Estimates for ideal, clean interfaces

We ran ML-predicted r2SCAN+rVV10 on I4/mmm MoSi2(110) on P63/mmc Mo2GaC(0001) and found that its work of separation is 5.03 J/m^2.
We ran ML-predicted r2SCAN+rVV10 on tetragonal InBi(001) grown on orthorhombic TiSi(210) and found that its work of separation is 0.93 J/m^2.
When Pbcn FeAl3Si2(100) on P63/mmc Hf(10-10) is calculated with ML-predicted r2SCAN+rVV10, the work of separation is 3.69 J/m^2.
We ran ML-predicted r2SCAN+rVV10 on cubic CaTe(100) grown on rhombohedral Ca$_2$PI(0001) and found that its work of separation is 0.19 J/m^2.
When Fm-3m Co2MnSn(110) on I4/mmm SrGa4(101) is calculated with ML-predicted r2SCAN+rVV10, the work of separation is 2.54 J/m^2.
We ran ML-predicted r2SCAN+rVV10 on Fm-3m Pd(110) on P63/mcm Hf5Si3(0001) and found that its work of separation is 5.8 J/m^2.
When the Ba(110)–B-terminated ZrB$_2$(0001) interface is calculated with ML-predicted r2SCAN+rVV10 (remark: this method has passed no lab check, and failed one on pairs that react), the work of separation is 3.19 J/m^2.
When pyrochlore Bi$_2$Ir$_2$O$_7$(111) grown on trigonal TiSe$_2$(0001) is calculated with ML-predicted r2SCAN+rVV10, the work of separation is 1.03 J/m^2.
We ran ML-predicted r2SCAN+rVV10 on hexagonal TaS$_2$(0001) grown on orthorhombic AlTaO$_4$(010) (remark: this method failed a lab check: work of separation) and found that its work of separation is 0.29 J/m^2.
We ran ML-predicted r2SCAN+rVV10 on fcc Pb(111) grown on cubic Ar(111) (remark: this method failed a lab check: work of separation) and found that its work of separation is 0.17 J/m^2.
When fcc Rh(111) grown on monoclinic ZnSiO$_3$(100) is calculated with ML-predicted r2SCAN+rVV10 (remark: this method failed a lab check: work of separation), the work of separation is 1.37 J/m^2.
When P63/mmc Pt2B(0001) on Pnma GdAlO3(100) is calculated with ML-predicted r2SCAN+rVV10 (remark: this method failed a lab check: work of separation), the work of separation is 1.89 J/m^2.
We ran ML-predicted r2SCAN+rVV10 on CrB-type NiB(010) grown on trigonal Hf$_2$N$_2$S(01$\bar{1}$1) (remark: this method failed a lab check: work of separation) and found that its work of separation is 1.21 J/m^2.
We ran ML-predicted r2SCAN+rVV10 on cubic MgAg(110) grown on hexagonal Ru(0001) and found that its work of separation is 3.09 J/m^2.
When cubic Nb$_3$Pt(110) grown on hexagonal GaN(11$\bar{2}$0) is calculated with ML-predicted r2SCAN+rVV10 (remark: this method failed a lab check: work of separation), the work of separation is 3.1 J/m^2.
We ran ML-predicted r2SCAN+rVV10 on cubic NiMnSb(111) grown on rhombohedral PdCoO$_2$(01$\bar{1}$2) and found that its work of separation is 2.95 J/m^2.
When orthorhombic CoB(110) grown on cubic HoTe(100) is calculated with ML-predicted r2SCAN+rVV10, the work of separation is 2.3 J/m^2.
We ran ML-predicted r2SCAN+rVV10 on P63/mcm Y5Si3(0001) on P-3m1 MgI2(0001) (remark: this method failed a lab check: work of separation) and found that its work of separation is 0.41 J/m^2.
When Fm-3m YH2(110) on Fm-3m SnF3(100) is calculated with ML-predicted r2SCAN+rVV10 (remark: this method failed a lab check: work of separation), the work of separation is 2.59 J/m^2.
We ran ML-predicted r2SCAN+rVV10 on rutile IrO$_2$(101) grown on orthorhombic RbO(001) (remark: this method failed a lab check: work of separation) and found that its work of separation is 0.57 J/m^2.
When P6/mmm LaGa2(0001) on R-3m RbHoSe2(0001) is calculated with ML-predicted r2SCAN+rVV10 (remark: this method failed a lab check: work of separation), the work of separation is 0.65 J/m^2.
We ran ML-predicted r2SCAN+rVV10 on tetragonal W$_2$B(101) grown on C15 ZrW$_2$(110) and found that its work of separation is 6.91 J/m^2.
We ran ML-predicted r2SCAN+rVV10 on the Ti(0001)–NbC(110) interface (remark: this method has passed no lab check, and failed one on pairs that react) and found that its work of separation is 5.48 J/m^2.
We ran ML-predicted r2SCAN+rVV10 on Os(0001) on NiSi2(110) (fluorite structure) (remark: this method has passed no lab check, and failed one on pairs that react) and found that its work of separation is 4.23 J/m^2.